As$_3$Ba$_3$Ca$_2$FO$_{12}$ [No. 4] by ML-r2SCAN => formation enthalpy -2.7 eV/atom
Ba6Y2In10FeRh3 [P2/m] by ML-r2SCAN => formation enthalpy -0.5 eV/atom
SbSc$_2$SrW$_4$ [No. 63] by ML-r2SCAN => formation enthalpy -0.2 eV/atom
ErMg$_2$Mo$_2$O$_{13}$Sb [No. 123] by ML-r2SCAN+U => formation enthalpy -2.2 eV/atom